Estimates, from a fitted model

# ML-estimated Young's modulus [GPa]; ML-estimated bulk modulus [gigapascals]
NiGa0.98Al0.02 | 131, 160
In2Si6Sn2Te11 | 33.9, 26
Ti6AlSiN4 | 312, 210
Co0.48Zr0.52N | 300, 210
K10Na3V2CCl2O11 | 38.4, 34
TbIrO3 | 202, 210
CsIn [I41/acd] | 16.8, 13
Al0.41Pd0.59 | 156, 160